ML-DD-RSH-CAM gives lithium on the thorium site (LiTh) in rhombohedral Th3ZrTe8 (R-3m, no. 166) (remark: further charges may be stable) a charge-state transition level (0/+) referenced to the VBM of 0.1 eV.

ML-HSE06 hybrid DFT predicts that the (0001) face of hexagonal ScGaO3 (P63/mmc, no. 194) (from the bulk band edges) has an IP of 7.7 eV.

ML-r2SCAN with HSE06 band edges predicts that interstitial Rb in RbPdVS4 (I4/mcm) (in the growth that favours it most) (remark: further charges may be stable) has a midgap formation energy of 1.4 eV.

ML-r2SCAN+rVV10 gives Si0.44N0.35H0.21 glass (2.468 g/cm3) (remark: a learned potential made the glass) an E of 143 GPa.

ML-PBE0 predicts that Pt3TeO8 (P63mc) has an optical dielectric constant of 7.0.

ML-r2SCAN with HSE06's shift predicts that Se65Zr30Nb5 glass (remark: a learned potential made the glass; this method failed a lab check) has an estimated optical band gap (Tauc) of 1.9 eV.

ML-r2SCAN meta-GGA predicts that triclinic MgSn2O5 (P-1, no. 2) has a total (electronic + ionic) dielectric constant of 12.

ML-r2SCAN with HSE06 band edges gives interstitial niobium (Nb_i) in monoclinic Ca2NbN3 (C2/c, no. 15) (growth conditions most conducive to defect formation) (remark: further charges may be stable) a midgap formation energy of 3.0 eV.

ML-DFT (PBEsol) predicts that the (100) face of orthorhombic Co2Ta (Pnma, no. 62) has a work function Φ of 4.4 eV.

ML-r2SCAN meta-GGA gives triclinic Ca2(C3O3N3)(OCN) (P-1, no. 2) a total (electronic + ionic) dielectric constant of 9.

ML-r2SCAN meta-GGA predicts that the (201) face of orthorhombic Th3Cd2C (Cmmm, no. 65) has a work function Φ of 3.2 eV.

ML-r2SCAN meta-GGA predicts that cubic NaLa2Sb3O11 (Pn-3, no. 201) has a CBM effective mass of 0.4 m_e.

ML-r2SCAN meta-GGA predicts that cubic TaVCo4 (F-43m, no. 216) has an estimated bandgap energy of 0.0 eV.

ML-r2SCAN+rVV10 predicts that a cubic LaSn3(110)/monoclinic As2Te3(001) junction (remark: this method failed a lab check) has a W_sep of 1.1 J/m^2.

ML-r2SCAN with hybrid band edges predicts that the interface between a-Sc0.9B0.1O1.5 and single-layer WS2 (remark: a learned potential made the glass; this method failed a lab check) has a ΔEc (insulator minus the semiconductor) of 2.4 eV.

an ML model of a dielectric-dependent hybrid+SOC predicts that a β-Al0.5Ga1.5O3/β-Al1.25Ga0.75O3 heterostructure on a (001) β-Al0.25Ga1.75O3 substrate (remark: this method failed a lab check) has a valence band offset (first layer relative to the second layer) of 0.2 eV.

ML-r2SCAN meta-GGA gives a neutral missing boron atom (VB) in tetragonal CuBSe2 (I-42d, no. 122) (in the boron-rich limit) an E_f of 0.6 eV.

ML-r2SCAN meta-GGA predicts that AgZn2F6 (P42/mnm) (remark: without LO-TO splitting) has a highest Γ-point phonon frequency of 494 cm-1.

ML-r2SCAN meta-GGA predicts that the (310) surface of NbMo7 (Im-3m) has a surface energy σ of 3.3 J/m^2.

ML-r2SCAN+rVV10 with HSE06 band edges gives hexagonal CdS(10-10) with a bcc Li(110) overlayer (remark: this method failed a lab check) an Ec − EF at the interface of -0.1 eV.

ML-r2SCAN meta-GGA gives NiFe2O4 (Imma) (remark: without LO-TO splitting) a highest Γ-point phonon frequency of 686 cm-1.

ML-r2SCAN meta-GGA gives the (110) surface of YMg (Pm-3m) a surface energy σ of 1.0 J/m^2.

ML-r2SCAN meta-GGA gives S85Se12As3 glass (remark: a learned potential made the glass) a static k value of 5.0.

ML-r2SCAN+rVV10 gives TaBiSb3AsO10 (P-1) a total (electronic + ionic) dielectric constant of 26.